NaAlSnSe4 (I-4); ML-r2SCAN+rVV10; average electron effective mass 0.56 m₀
ULiKTe3 (P2_1/m); ML-r2SCAN+rVV10; average electron effective mass 7.9 m₀
Ti2Pu3Si4N12 (R3); ML-r2SCAN meta-GGA; average electron effective mass 7.7 m₀
CoMgFrF6 (P1); ML-r2SCAN+U; average electron effective mass 48 m₀
LaAgTe2 (C2/m); ML-r2SCAN+rVV10; average electron effective mass 0.62 m₀
V2RbO5 (P2_1/c); ML-r2SCAN+U; average electron effective mass 19.2 m₀
ordered Mg0.25Zn0.75Te (I-42m); ML-r2SCAN meta-GGA; average electron effective mass 0.144 m₀
In2Ca3As4 (Pnnm); ML-r2SCAN+rVV10; average electron effective mass 0.146 m₀
SnCeNaTe3Se4 (P1); ML-r2SCAN+rVV10; average electron effective mass 0.49 m₀
Pa2Mn2Li8O11 (P1); ML-r2SCAN+U; average electron effective mass 15.9 m₀
Mo6ZrS8 (P1); ML-r2SCAN meta-GGA; average electron effective mass 1.61 m₀
Sc2HgS4 (Fd-3m); ML-r2SCAN meta-GGA; average electron effective mass 0.185 m₀
ZrZnRb2Te4 (I-42m); ML-r2SCAN+rVV10; average electron effective mass 0.71 m₀
FeTi3Nb2O12 (Cmmm); ML-r2SCAN+U+rVV10; average electron effective mass 1.48 m₀
HgNiSrF6 (P222); ML-r2SCAN meta-GGA; average electron effective mass 0.66 m₀
C10H30N4HfO6 (P-1); ML-r2SCAN+rVV10; average electron effective mass 14.6 m₀
RuRb2Br6 (Fm-3m); ML-r2SCAN+rVV10; average electron effective mass 3.7 m₀
Ta6Ba3Ge4O26 (P-62m); ML-r2SCAN meta-GGA; average electron effective mass 0.91 m₀
C14H8Cl4K2O5 (C2/c); ML-r2SCAN+rVV10; average electron effective mass 5.9 m₀
ZnK3NaSb2 (P6_3/mmc); ML-r2SCAN+rVV10; average electron effective mass 0.256 m₀
Sr2NaClO6 (P2_1/c); ML-r2SCAN meta-GGA; average electron effective mass 0.80 m₀
Sr2AgSbSe4 (I-42m); ML-HSE06 + spin-orbit coupling; average electron effective mass 0.43 m₀
Cu3SbSe3 (Pnma); ML-r2SCAN meta-GGA; average electron effective mass 0.57 m₀
Rh12Cl18Mn3N4O18 (P-1); ML-r2SCAN+U+rVV10; average electron effective mass 14.0 m₀